# Properties predicted by machine learning for possibly hypothetical materials (not simulated directly)

When the CoSi$_{2}$ (110)–1L SnSe$_{2}$ interface is calculated with ML-r²SCAN+rVV10, the unrelaxed work of separation is 3.51 J/m².